Learned estimates of DFT results for known or invented materials:

Crystal	Theory	Remark	Schottky barrier Φn [eV]
HfNi2Ga on 6H-SiC(0001)	ML-r²SCAN with HSE06 band edges	this method failed a lab check	0.80